At the ML-DFT-r2SCAN level, Ru2RhGe3 (100) in P212121 shows a work function of 4.71 eV.

At the ML model of a dielectric-dependent hybrid + SOC level, the KNbO3/SrHfO3 heterojunction grown on PrScO3(001) (remark: this method failed a lab check) shows an electron barrier from the first layer into the second of 3.02 eV.

At the ML-DFT-r2SCAN level, CaMnHf2Se6 in P-31m shows an energy of formation of -1.56 eV per atom.

According to ML-DFT-HSE06, Ag2WO4 in Cmc21 has an estimated band gap of 2.79 eV.

According to ML-DFT-r2SCAN, aluminum silicon boron oxynitride glass (Si/(Al+Si+B) = 0.21, B/(Al+Si+B) = 0.19, N/(N+O) = 0.4) (remark: a learned potential made the glass) has a static dielectric constant of 7.9.

According to ML-DFT-r2SCAN, Co0.77Ni0.14Zr0.09 glass (remark: a learned potential made the glass; the modulus is about 15% above a fully relaxed glass's) has a Young's modulus of 147 GPa.

At the ML-r²SCAN+rVV10 level, Ag2GeW2S3 in Pm shows a shear modulus of 35.1 GPa.

At the ML-r²SCAN+rVV10 with HSE06 band edges level, the Rh(111)/ML PtS2 contact (remark: this method failed a lab check) shows an electron barrier of 1.30 eV.

At the ML-r²SCAN+rVV10 with HSE06 band edges level, a film of Pt(111) on WO3(001) shows an electron barrier of 0.37 eV.

At the ML-DFT-PBEsol level, Er2Pt6C in Fm-3m shows a bulk modulus of 212 GPa.

According to ML-r²SCAN+U, La3FeGa2O9 in Imm2 has an estimated band gap of 2.83 eV.

At the ML-r²SCAN+rVV10 level, CuPd(110) on N-ended MoN(11−20) (δ-MoN structure) (remark: this method failed a lab check) shows a work of separation of 1.82 J/m².